Machine-learning estimates, not calculations

ML-estimated r²SCAN+rVV10 predicts that cubic Ir (100) deposited on tetragonal TiAl3 (001) has an ideal work of separation (W_sep) of 6.25 J m⁻².

ML-estimated r²SCAN+rVV10 gives tetragonal Ta2Si (112) deposited on hexagonal MoC (11-20) an ideal work of separation (W_sep) of 5.52 J m⁻².

ML-estimated r²SCAN+rVV10 predicts that orthorhombic NiSb2 (010) deposited on orthorhombic Bi2SiO5 (110) (remark: this method failed a lab check: work of separation) has an ideal work of separation (W_sep) of 0.84 J m⁻².

ML-estimated r²SCAN+rVV10 predicts that monoclinic As2Te3 (201) deposited on tetragonal SrO2 (001) has an ideal work of separation (W_sep) of 0.22 J m⁻².

ML-estimated r²SCAN+rVV10 gives Pa-3 MgTe2(100) on I4/mmm Ba4As2O(001) an ideal work of separation (W_sep) of 1.53 J m⁻².

ML-estimated r²SCAN+rVV10 predicts that Pm-3m LaPb3(100) on Fm-3m GeTe(100) (remark: this method failed a lab check: work of separation) has an ideal work of separation (W_sep) of 1.09 J m⁻².

ML-estimated r²SCAN+rVV10 predicts that Fm-3m Ir(110) on Pm-3m HfRu(100) has an ideal work of separation (W_sep) of 6.15 J m⁻².

ML-estimated r²SCAN+rVV10 gives cubic PrMg (100) deposited on trigonal SnSe2 (0001) (remark: this method failed a lab check: work of separation) an ideal work of separation (W_sep) of 3.26 J m⁻².

ML-estimated r²SCAN+rVV10 gives tetragonal MnAl (001) deposited on orthorhombic PtGe (011) an ideal work of separation (W_sep) of 2.81 J m⁻².

ML-estimated r²SCAN+rVV10 predicts that a film of AgMg (110) on BaO-terminated cubic perovskite-structured BaSnO3 (001) (remark: this method failed a lab check: a work of adhesion's change between two substrates) has a separation work of 0.74 J m⁻².

ML-estimated r²SCAN+rVV10 predicts that a film of Zr (0001) on C49-structured HfSi2 (111) (remark: this method has passed no lab check, and failed one on pairs that react) has a separation work of 3.77 J m⁻².

ML-estimated r²SCAN+rVV10 gives P-3m1 ZrS2(0001) on R-3m Sb2Te3(0001) an ideal work of separation (W_sep) of 0.26 J m⁻².